{"compound": "hexagonal Cr47C48S", "space_group": "P-62m", "method": "ML-r2SCAN", "intrinsic resistivity at 300 K [μΩ-cm]": 25}
{"compound": "SrPdIn", "space_group": "P-62m", "method": "ML-r2SCAN", "intrinsic resistivity at 300 K [μΩ-cm]": 32}
{"compound": "rhombohedral tantalum monoboride", "space_group": "R-3m", "method": "ML-r2SCAN", "intrinsic resistivity at 300 K [μΩ-cm]": 9}
{"compound": "orthorhombic SrPt2", "space_group": "Fmm2", "method": "ML-r2SCAN", "intrinsic resistivity at 300 K [μΩ-cm]": 30}
{"compound": "V3Co2Pd2Cu", "space_group": "P4/mmm", "method": "ML-PBEsol + spin-orbit coupling", "intrinsic resistivity at 300 K [μΩ-cm]": 37}
{"compound": "rhombohedral Hf21Th14Be2W3N40", "space_group": "R3m", "method": "ML-r2SCAN", "intrinsic resistivity at 300 K [μΩ-cm]": 49}
{"compound": "cubic BaSr6Ca", "space_group": "Pm-3", "method": "ML-r2SCAN", "intrinsic resistivity at 300 K [μΩ-cm]": 37}
{"compound": "Rb2Sc5Ni2As5", "space_group": "P-4m2", "method": "ML-r2SCAN", "intrinsic resistivity at 300 K [μΩ-cm]": 53}